{"formula": "SrPd4Sn4", "sg": "I4/m", "case": "(100) surface", "xc": "ML-DFT-r2SCAN", "work function [eV]": 3.38}
{"formula": "AuMnS2", "sg": "P21/m", "case": "(10-1) surface", "xc": "ML-DFT-r2SCAN", "work function [eV]": 5.60}
{"formula": "Ba-Mg-Sn-Pd compound Ba8Mg16Sn10Pd7", "sg": "#71", "case": "neutral Ba vacancy (VBa), Ba-rich conditions", "xc": "ML-DFT-r2SCAN", "defect formation energy [eV]": 2.80}
{"formula": "amorphous Si33Al33P31Ba3 oxide", "xc": "ML-r²SCAN+rVV10", "remark": "a learned potential made the glass", "formation energy [eV/atom]": -2.87}